{"compound": "CaMgSi7O16", "space_group": "P2/c", "method": "ML-r²SCAN", "static dielectric constant": 5.94}
{"compound": "cadmium indium tin arsenide (CdIn2SnAs4)", "space_group": "I-42m", "method": "ML-r²SCAN and r²SCAN+rVV10", "static dielectric constant": 16.8}
{"compound": "BiLiP4O12", "space_group": "C2/c", "method": "ML-r²SCAN+U and HSE06", "static dielectric constant": 9.2}
{"compound": "potassium manganese oxide (K6MnO4)", "space_group": "P63mc", "method": "ML-r²SCAN+U and HSE06", "static dielectric constant": 8.5}
{"compound": "magnesium zinc oxide (Mg2ZnO3)", "space_group": "Immm", "method": "ML-HSE06", "static dielectric constant": 13.6}
{"compound": "CsAgTe", "space_group": "P4/nmm", "method": "ML-r²SCAN and r²SCAN+rVV10", "static dielectric constant": 9.9}
{"compound": "sodium chloride (NaCl)", "space_group": "P63mc", "method": "ML-r²SCAN and r²SCAN+rVV10", "static dielectric constant": 4.07}
{"compound": "actinium thorium niobium oxide (AcThNbO6)", "space_group": "P2/m", "method": "ML-PBE0", "static dielectric constant": 28.9}
{"compound": "Sr2HfTa2O12B2", "space_group": "R-3", "method": "ML-r²SCANh", "static dielectric constant": 14.0}
{"compound": "MgSiMo3O8", "space_group": "Cc", "method": "ML-r²SCAN and HSE06", "static dielectric constant": 11.2}
{"compound": "CuCd2LiNa2Te4", "space_group": "P1", "method": "ML-r²SCAN and r²SCAN+rVV10", "static dielectric constant": 11.4}
{"compound": "cesium platinum uranium selenide (Cs2Pt3USe6)", "space_group": "Fmmm", "method": "ML-r²SCAN+rVV10 and PBEsol+U", "static dielectric constant": 12.0}
{"compound": "ordered Ba0.5Ca1.5Ge", "space_group": "Pmc21", "method": "ML-r²SCAN", "static dielectric constant": 27.2}
{"compound": "strontium lanthanum zinc sulfide (SrLa2ZnS5)", "space_group": "I4/mcm", "method": "ML-r²SCAN", "static dielectric constant": 23.2}
{"compound": "BaGa4SiPtO11", "space_group": "I4/m", "method": "ML-r²SCAN", "static dielectric constant": 12.9}
{"compound": "magnesium cadmium telluride (Mg2CdTe3)", "space_group": "Pnma", "method": "ML-r²SCAN+rVV10 and HSE06", "static dielectric constant": 8.0}